Machine-learning estimates, not calculations

PrMg(100) (Pm-3m) on a Pd2B(010) (Pnnm) substrate | ML-r2SCAN+rVV10 | work of separation: 3.1 J/m²
TaO2(100) (P4_2/mnm) on an YCu5(0001) (P6/mmm) substrate | ML-r2SCAN+rVV10 | work of separation: 2 J/m²
Pm-3m ScRh3(100) on Pm-3n Mo3Si(100) | ML-r2SCAN+rVV10 | work of separation: 5.4 J/m²
MnGa(001) (P4/mmm) on a LaCuOS(101) (P4/nmm) substrate | ML-r2SCAN+rVV10 (remark: this method failed a lab check: work of separation) | work of separation: 1.8 J/m²
BaTiO3(110) (P4mm) on a MoS2(0001) (R3m) substrate | ML-r2SCAN+rVV10 | work of separation: 0.4 J/m²
ZrMo2(111) (Fd-3m) on a CaZn2P2(0001) (P-3m1) substrate | ML-r2SCAN+rVV10 (remark: this method failed a lab check: work of separation) | work of separation: 3 J/m²
CuAlSe2(101) (I-42d) on a BaTiO3(11-20) (R3m) substrate | ML-r2SCAN+rVV10 | work of separation: 1.2 J/m²
TaGe2(10-10) (P6_222) on an AlInAs2(112) (P-4m2) [zincblende (110)] substrate | ML-r2SCAN+rVV10 (remark: this method failed a lab check: work of separation) | work of separation: 1.5 J/m²
Ba2Nb5O9(001) (P4/mmm) on a Ge4As2Te7(0001) (R-3m) substrate | ML-r2SCAN+rVV10 (remark: this method failed a lab check: work of separation) | work of separation: 0.9 J/m²
Nb3Au(100) (Pm-3n) on a Sr3SnO(110) (Pm-3m) substrate | ML-r2SCAN+rVV10 | work of separation: 1.5 J/m²
La(111) (Fm-3m) on a Nb5Se4(110) (I4/m) substrate | ML-r2SCAN+rVV10 | work of separation: 2 J/m²
Pd7Se4(100) (P2_12_12) on a TiO2(112) (I4_1/amd) substrate | ML-r2SCAN+rVV10 (remark: this method failed a lab check: work of separation) | work of separation: 0.7 J/m²
Pd5B2(201) (C2/c) on a HfO2(110) (Fm-3m) substrate | ML-r2SCAN+rVV10 (remark: this method failed a lab check: work of separation) | work of separation: 1.5 J/m²
ThCu2P2(0001) (P-3m1) on a Cs2S3(110) (Cmc2_1) substrate | ML-r2SCAN+rVV10 | work of separation: 0.5 J/m²
MgB2(10-11) (P6/mmm) on a Pt(100) (Fm-3m) substrate | ML-r2SCAN+rVV10 | work of separation: 4.5 J/m²
P-62m Pt2Ge(10-10) on Im-3m K(110) | ML-r2SCAN+rVV10 | work of separation: 1.4 J/m²
Ru2Si(010) (Pnma) on a MgF2(101) (P4_2/mnm) substrate | ML-r2SCAN+rVV10 (remark: this method failed a lab check: work of separation) | work of separation: 0.7 J/m²
Pm-3m MgPd(110) on Pm-3m LuMg(100) | ML-r2SCAN+rVV10 | work of separation: 2.7 J/m²
PdSb2(111) (Pa-3) on a Zr3Al3C5(0001) (P6_3/mmc) substrate | ML-r2SCAN+rVV10 | work of separation: 2.6 J/m²
Li(110) (Im-3m) on a Mo2C(010) (Pbcn) substrate | ML-r2SCAN+rVV10 | work of separation: 2.7 J/m²